Machine-learning estimates, not calculations

## tetragonal Hf$_5$Te$_4$(110)/cubic SrHg(100) junction
ML-r2SCAN+rVV10 results
ideal work of separation (W$_{sep}$): 1.02 J/m2

## Pm-3m Sc3InN(111) on P63/mmc Mg(10-11)
ML-r2SCAN+rVV10 results
ideal work of separation (W$_{sep}$): 2.04 J/m2

## Fm-3m CaS(100) on Pnma SrHfO3(010)
ML-r2SCAN+rVV10 results
ideal work of separation (W$_{sep}$): 1.76 J/m2

## Pm-3m VIr3(110) on P63/mmc YCuO2(10-10)
ML-r2SCAN+rVV10 results
remark: this method failed a lab check: work of separation
ideal work of separation (W$_{sep}$): 2.17 J/m2

## Pm-3m YPd3(111) on P6/mmm NdGa2(0001)
ML-r2SCAN+rVV10 results
ideal work of separation (W$_{sep}$): 2.88 J/m2

## body-centered cubic Li(100)/rhombohedral BaSiF$_6$(10-10) junction
ML-r2SCAN+rVV10 results
remark: this method failed a lab check: work of separation
ideal work of separation (W$_{sep}$): 0.62 J/m2

## P42/mnm IrO2(110) on I4/mcm Hf2Si(101)
ML-r2SCAN+rVV10 results
ideal work of separation (W$_{sep}$): 4.92 J/m2

## cubic TmAu(111)/rhombohedral Bi$_2$GeTe$_4$(0001) junction
ML-r2SCAN+rVV10 results
remark: this method failed a lab check: work of separation
ideal work of separation (W$_{sep}$): 1.78 J/m2